Estimates for ideal, clean interfaces

Within ML-estimated r2SCAN+rVV10, SrMg(110) with a LuMg(100) overlayer is found to have a work of separation of 1.55 J/m².
BiCuS2(001) with a BaPdS2(110) overlayer was studied in ML-estimated r2SCAN+rVV10, where its work of separation equals 0.54 J/m².
Within ML-estimated r2SCAN+rVV10, I4/mmm TiH2(101) on I41/amd Mo2N(100) is found to have a work of separation of 2.77 J/m².
Within ML-estimated r2SCAN+rVV10, TlSbTe2(01-12) with a Mg3Sb2(10-11) overlayer is found to have a work of separation of 0.54 J/m².
Within ML-estimated r2SCAN+rVV10, Cr2O3(01-12) with an Ir3Si(101) overlayer (remark: this method failed a lab check: work of separation) is found to have a work of separation of 2.13 J/m².
Within ML-estimated r2SCAN+rVV10, AlGaN2(100) [wurtzite (11-20)] with a Cs2PtC2(10-10) overlayer is found to have a work of separation of 0.61 J/m².
Within ML-estimated r2SCAN+rVV10, ScB12(100) with a TiAl3(112) overlayer is found to have a work of separation of 3.79 J/m².
ThSe2(101) with a Ga(111) overlayer was studied in ML-estimated r2SCAN+rVV10 (remark: this method failed a lab check: work of separation), where its work of separation equals 0.67 J/m².
Within ML-estimated r2SCAN+rVV10, TaNi2(001) with a Cu(111) overlayer is found to have a work of separation of 3.87 J/m².
Within ML-estimated r2SCAN+rVV10, Bi2TeO5(100) with a GaAs(100) overlayer is found to have a work of separation of 0.68 J/m².
TaN(11-20) (P-6m2) with a NbIr(100) overlayer was studied in ML-estimated r2SCAN+rVV10, where its work of separation equals 4.98 J/m².
Pm-3m NiAl(110) on Pm-3n Mo3Si(100) was studied in ML-estimated r2SCAN+rVV10, where its work of separation equals 3.76 J/m².
Within ML-estimated r2SCAN+rVV10, NiGe(011) with a ZrIr3(111) overlayer is found to have a work of separation of 3.3 J/m².
Within ML-estimated r2SCAN+rVV10, R-3m RbDyS2(0001) on I222 Ag2BaSnS4(010) is found to have a work of separation of 0.35 J/m².
Within ML-estimated r2SCAN+rVV10, Y2C3(100) with a TiAlN2(110) [rock salt (100)] overlayer is found to have a work of separation of 1.57 J/m².
an Au(001) coating on CaO(110) (rock salt structure) was studied in ML-estimated r2SCAN+rVV10 (remark: this method failed a lab check: a work of adhesion's change between two substrates), where its work of separation equals 1.31 J/m².
Pmmn Ag3Sn(021) on Pnma TlF3(010) was studied in ML-estimated r2SCAN+rVV10 (remark: this method failed a lab check: work of separation), where its work of separation equals 1.14 J/m².
Within ML-estimated r2SCAN+rVV10, Y5Si3(0001) with a Ta2Ni(110) overlayer is found to have a work of separation of 3.71 J/m².
TiRe(100) with a TaRu(101) overlayer was studied in ML-estimated r2SCAN+rVV10, where its work of separation equals 5.9 J/m².
Pm-3m SrHg(100) on Pmc21 AlInN2(010) [wurtzite (10-10)] was studied in ML-estimated r2SCAN+rVV10 (remark: this method failed a lab check: work of separation), where its work of separation equals 1.92 J/m².
monoclinic Al2O3(100) with a Ni3Sn4(001) overlayer was studied in ML-estimated r2SCAN+rVV10 (remark: this method failed a lab check: work of separation), where its work of separation equals 0.51 J/m².
Within ML-estimated r2SCAN+rVV10, P63/mmc ZrNi3(10-10) on C2/m TaAs2(20-1) is found to have a work of separation of 3.5 J/m².
PrMg2(110) with a TiAl3(112) overlayer was studied in ML-estimated r2SCAN+rVV10, where its work of separation equals 2.2 J/m².
Im-3m Mo(111) on P-3m1 Pr2O3(0001) was studied in ML-estimated r2SCAN+rVV10 (remark: this method failed a lab check: work of separation), where its work of separation equals 1.8 J/m².